ML-HSE06 hybrid DFT predicts that the (103) surface of KCu2PS4 (I-42m) (from the bulk band edges) has an EA of 2.88 eV.
ML-r2SCAN meta-GGA predicts that tetragonal Cu2ZrSi2 (I4/mmm, #139) has an imaginary part of the interband dielectric function at 5 eV of 10.8.
ML-r²SCAN+rVV10 gives monoclinic C12H9F6N4As (P2_1, #4) a hole density-of-states effective mass of 9.6 m_e.
ML-r2SCAN meta-GGA predicts that Ce(BH4)3 (Fm-3c) has an estimated minimum direct energy gap of 1.17 eV.